Surrogate-model predictions

Within surrogate r2SCAN+rVV10, Nb5Si3(100)/KBr(100) (remark: this method failed a lab check: work of separation) is found to have a work of separation of 0.69 J m⁻².
Within surrogate r2SCAN+rVV10, LaZn5(11-21)/Mo5Si3(100) is found to have a work of separation of 3.36 J m⁻².
Within surrogate r2SCAN+rVV10, TiB2(10-11)/Cd(0001) is found to have a work of separation of 1.59 J m⁻².
Within surrogate r2SCAN+rVV10, Al(100)/LaSeF(10-10) (remark: this method failed a lab check: work of separation) is found to have a work of separation of 0.43 J m⁻².
La-terminated La2SiO5(010) (X1 oxyorthosilicate structure) covered by Mg(0001) was studied in surrogate r2SCAN+rVV10 (remark: this method failed a lab check: a work of adhesion's change between two substrates), where its work of separation equals 0.85 J m⁻².
Ru5Si3(010)/Fe2B(101) was studied in surrogate r2SCAN+rVV10, where its work of separation equals 4.07 J m⁻².
Within surrogate r2SCAN+rVV10, ZrSe3(001)/CaCO3(10-14) is found to have a work of separation of 0.26 J m⁻².
TiTe2(0001)/MoSi2(001) was studied in surrogate r2SCAN+rVV10, where its work of separation equals 0.81 J m⁻².